ML-r2SCAN predicts that LiMoO2(PO4) [Pna2_1] has a valence-band hole effective mass of 6.4 m_e.
ML-r2SCAN predicts that Na2Sr(SO4)2 [R-3m] has a valence-band hole effective mass of 4.4 m_e.
ML-r2SCAN predicts that AlN2O6F [C2/c] has a valence-band hole effective mass of 7.9 m_e.
ML-r2SCAN+U predicts that ScAlFeF9 [P-4] has a valence-band hole effective mass of 15.2 m_e.